Estimated by a model fitted to DFT

Task: estimate the ML-estimated r2SCAN+rVV10 result for ZrS(001) (P4/nmm) on BaF2(111) (Fm-3m) (remark: this method failed a lab check: work of separation).
Answer: work of separation W_sep 0.78 J m⁻²

Task: estimate the ML-estimated r2SCAN+rVV10 result for ZrGe2(001) (Cmcm) on Zr(10-11) (P63/mmc).
Answer: work of separation W_sep 3.69 J m⁻²

Q: What does ML-estimated r2SCAN+rVV10 give for Sb(0001) (R-3m) on TmTl(100) (Pm-3m)?
A: The work of separation W_sep is 1.84 J m⁻².

Q: What does ML-estimated r2SCAN+rVV10 give for Cu(110) (Fm-3m) on Bi2O2Se(112) (I4/mmm) (remark: this method failed a lab check: work of separation)?
A: The work of separation W_sep is 1.32 J m⁻².